Estimated by a model fitted to DFT

| crystal | theory | work of separation (WoS) [J/m²] |
|---|---|---|
| γ-Ni(100)/monoclinic TaAs2(20-1) | ML-predicted r2SCAN+rVV10 | 3.25 |